Surrogate-model predictions for possibly hypothetical materials:

## C30H28N4 (P-1, triclinic)
ML-r²SCAN+rVV10 results
E_form: 0.01 eV per atom

## titanium iron silicide TiFe4Si3 (P4/n, tetragonal)
ML-r2SCAN results
E_form: -0.32 eV per atom

## Cs2K2RbIO6 (Fdd2, orthorhombic)
ML-r2SCAN results
remark: without LO-TO splitting
highest optical phonon frequency at Γ: 651 1/cm

## Be4B6O13 (I-43m, cubic)
ML-r2SCAN results
bulk modulus B_0: 226 GPa

## Er2TeS2 (Immm)
ML-HSE06 results
remark: 4f levels left out
estimated VBM–CBM gap: 2.49 eV

## Mg4Te3S (Pmn21, orthorhombic)
ML-HSE06 results
electronic contribution to the dielectric constant: 4.74

## AgCu2PS4 (I-42m, tetragonal), N incorporated on the S sublattice, Δμ at the growth limit of lowest defect ΔH_f
ML-r²SCAN with HSE06 band edges results
remark: further charges may be stable
formation energy ΔE_f with the Fermi level at the center of the bandgap: 1.64 eV

## KBaRuH6 (I-4m2), Ru vacancy, in the growth that favours it most
ML-r²SCAN with HSE06 band edges results
remark: further charges may be stable
formation energy ΔE_f with the Fermi level at the center of the bandgap: 2.02 eV

## La3SiN2 (0001) surface (P63/mmc, hexagonal)
an ML model of the study of adsorption in HSE06+D4 (starting from r²SCAN's structures) results
HSE06-D4 adsorption energy of OH: -2.55 eV

## InGa3S4 (Pnma)
ML-r2SCAN results
bulk modulus B_0: 26.5 GPa

## O6BiSb2P (P21/c, monoclinic)
ML-r²SCAN+rVV10 results
effective hole mass: 2.16 m_e

## Mn3Al3V5Cu4Mo2 (Pmm2, orthorhombic)
ML-r2SCAN results
Drude plasma energy ħΩ_p: 2.21 eV

## indium gallium fluoride In2GaF5 (C2/c, monoclinic), Fe incorporated on the Ga sublattice
ML-r²SCAN+rVV10 with HSE06 band edges results
remark: further charges may be stable
(0/-) thermodynamic transition level above the valence band edge: 1.34 eV

## amorphous Se-Ga-Ge (30 at.% Ga and 14 at.% Ge, balance Se)
ML-r²SCAN+rVV10 results
remark: a learned potential made the glass
Young's modulus (Y): 35.5 GPa

## cubic SrF2(110)/cubic BaZrO3(110)
ML-r²SCAN+rVV10 results
remark: this method failed a lab check
separation work: 1.00 J/m²

## AlMnErO5 (Pbam), (201) surface
ML-r²SCAN+U results
remark: 4f levels left out
VBM depth below vacuum: 6.11 eV